- amorphous Si-H-Mo-O (29 at.% H, 24 at.% Mo and 12 at.% O, balance Si, ρ = 2.604 g/cm³): ML-r2SCAN+rVV10 (remark: a learned potential made the glass) Young's modulus 160 GPa
- MnGeOF₂ (space group P6₃/m), (0001) surface plane, from the bulk band edges: ML-HSE ionization potential 6.32 eV
- LaCr₃Cd₂Ni₉As₆O₃₁ (space group Pmmm): ML-r2SCAN+U hole mass 8.3 m_e
- B impurity in Ru at T = 600 K: ML-r²SCAN free energy of segregation to grain boundaries -1.66 eV